Estimated by a model fitted to DFT

crystal	symmetry	case	theory	result
HfO2	Pca21	H_i defect in the first coordination shell of the Sn_Hf substitutional defect	surrogate HSE06	energy released by the reaction Sn_Hf(0) + H_i(+1) → Sn_Hf–H_i(+1) 0.15 eV
silicon	-	Ag-on-Si substitution immediately neighbouring an extra N atom between lattice sites	ML-predicted HSE06	binding energy (positive if they attract) (Fermi level at mid-gap) 1.45 eV
wurtzite GaN	P63mc	Ti on Ga's site next to interstitial F	surrogate HSE06	binding energy for all-neutral constituents 3.15 eV
β-Ga2O3	C2/m	one Li atom in place of a host Ga atom next to an interstitial O atom	surrogate HSE06	binding energy (positive if they attract) (between neutral defects) 2.1 eV
rutile GeO2	-	S on O's site next to Si on Ge's site	ML-estimated HSE06	equilibrium binding energy at the valence band's top 0.34 eV
alpha-SnO	P4/nmm	complex of the V_O defect and an interstitial C atom at nearest-neighbour separation	ML-HSE06	binding energy evaluated at the conduction band's bottom 1.43 eV
cubic Y2O3	Ia-3	Al atom occupying an Y site next to a Ni atom at an interstitial site	estimated HSE06	energy gain upon Al_Y(+1) + Ni_i(+2) → Al_Y–Ni_i(+3) 0.84 eV
cubic GaAs	-	Nb on Ga's site next to a vacancy of As	surrogate HSE06	binding energy (Fermi level at the conduction band's bottom) 1.05 eV
bixbyite Sc2O3	-	S_O substitutional defect in the first coordination shell of Sr at a site normally held by Sc	estimated HSE06	binding energy (positive if they attract) (S_O(+4) + Sr_Sc(+1) → S_O–Sr_Sc(+5)) 1.24 eV
monoclinic ZrO2	P21/c	magnesium replacing a zirconium atom next to an yttrium atom occupying a zirconium site	ML-HSE06	reaction energy gain for Mg_Zr(-2) + Y_Zr(-1) → Mg_Zr–Y_Zr(-3) -0.25 eV
zinc-blende InP	-	first-neighbour pair formed by Mo occupying one In site and Mo substituting for In	estimated HSE06	binding energy (positive if they attract) (Mo_In(0) + Mo_In(+1) → Mo_In–Mo_In(+1)) 0.41 eV
zircon, ZrSiO4	-	La on Zr's site next to Sr on Si's site	surrogate HSE06	binding energy (positive if they attract) (La_Zr(0) + Sr_Si(+2) → La_Zr–Sr_Si(+2)) 0.45 eV